ML estimates for known or invented materials (not simulated directly).

AcNaTe2 (#166) by ML-r²SCAN+rVV10 → energy separation ΔE to the next valence band 0.005 eV
Sn2GeSb4PbO16 (P321) by ML-r²SCAN + spin-orbit coupling → spin splitting ΔEVB 0.39 meV
HgAl2Se4 (I-4) by ML-r²SCAN → m*_DOS,h 3.25 m_0
glassy W16.1Al14.3O69.7 by ML-r²SCAN+rVV10 (remark: a learned potential made the glass) → average bond distance 1.808 Å